- Os3O (Pnma), (012) surface: ML-r²SCAN isotropic surface stress f (tensile positive) 2.9 N/m
- (0 1 1)-oriented K3RbP2O7 surface (C2221): ML-r²SCAN isotropic surface stress f (tensile positive) 0.2 N/m
- (1 0 1)-oriented RhNb surface (Pmma): ML-r²SCAN isotropic surface stress f (tensile positive) 2.2 N/m
- (1 0 0)-oriented Gd2AsCl3 surface (Pbcn): ML-r²SCAN isotropic surface stress f (tensile positive) 0.6 N/m